Estimates from a network trained on simulations for materials that may not exist (not simulated directly).

[ML-HSE06 + SOC] In0.375Al0.375Ga0.25As0.8125P0.1875/In0.0625Al0.25Ga0.6875P, pseudomorphic on InP(001) (remark: this method failed a lab check): band offset VBM(first layer) − VBM(second layer) = -0.01 eV
[ML-HSE06 + SOC] Zn0.25Cd0.75Se/Al0.6875Ga0.3125P on Zn0.25Cd0.75Se(001) (remark: this method failed a lab check): band offset VBM(first layer) − VBM(second layer) = -0.47 eV